# Estimates from a network trained on simulations for possibly hypothetical materials (not simulated directly)

ML-HSE06 predicts that the (0001) Ba3Si6O12N2 surface (P-3) (from the bulk band edges) has a VBM depth below vacuum of 5.10 eV.